Estimated by a model fitted to DFT

| formula | functional | remark | work of separation [J/m²] |
|---|---|---|---|
| R-3m PtTe(0001) on P4/mmm MnIr(101) | ML-predicted r²SCAN+rVV10 | - | 1.71 |
| VIr$_3$(100) [Pm$\bar{3}$m]/KNdS$_2$(10$\bar{1}$4) [R$\bar{3}$m] | ML-predicted r²SCAN+rVV10 | this method failed a lab check: work of separation | 1.81 |
| CoPt(001) [P4/mmm]/Ta$_5$N$_6$(0001) [P6$_3$/mcm] | ML-predicted r²SCAN+rVV10 | - | 2.95 |
| SmRh(111) [Pm$\bar{3}$m]/Pd$_3$Sn(111) [Pm$\bar{3}$m] | ML-predicted r²SCAN+rVV10 | - | 2.93 |
| MnGa(001) [P4/mmm]/Co$_2$AlSi$_2$(11$\bar{2}$0) [P$\bar{3}$m1] | ML-predicted r²SCAN+rVV10 | - | 3.49 |
| GaAs(100) [F$\bar{4}$3m]/SiO$_2$(001) [P4$_1$2$_1$2] | ML-predicted r²SCAN+rVV10 | - | 1.43 |
| AuSn$_4$(001) [Ccce]/Sb$_2$Te$_3$(0001) [R$\bar{3}$m] | ML-predicted r²SCAN+rVV10 | this method failed a lab check: work of separation | 0.39 |
| Hf$_2$S(0001) [P6$_3$/mmc]/LaInO$_3$(110) [Pnma] | ML-predicted r²SCAN+rVV10 | this method failed a lab check: work of separation | 3.71 |
| Pd$_3$Te$_2$(021) [Cmcm]/Pt(100) [Fm$\bar{3}$m] | ML-predicted r²SCAN+rVV10 | - | 2.91 |
| Ccce AuSn4(001) on Pm-3m Ni3Si(100) | ML-predicted r²SCAN+rVV10 | - | 2.93 |
| Fm-3m Pt(100) on P-3m1 La2O2S(01-11) | ML-predicted r²SCAN+rVV10 | this method failed a lab check: work of separation | 1.62 |
| WB(001) [I4$_1$/amd]/SnS$_2$(0001) [P$\bar{3}$m1] | ML-predicted r²SCAN+rVV10 | this method failed a lab check: work of separation | 1.36 |
| P-3m1 Pd3P2S8(0001) on P-31m InSiTe3(0001) | ML-predicted r²SCAN+rVV10 | - | 0.14 |
| Im-3m Na(110) on R-3m CuRhO2(10-14) | ML-predicted r²SCAN+rVV10 | this method failed a lab check: work of separation | 2.78 |
| Cmcm TiSi2(010) on I4/m Nb5Se4(110) | ML-predicted r²SCAN+rVV10 | - | 2.32 |
| Zn(0001) on Zr-ended Zr2SnC(0001) (211 MAX structure) | ML-predicted r²SCAN+rVV10 | this method has passed no lab check, and failed one on pairs that react | 3.04 |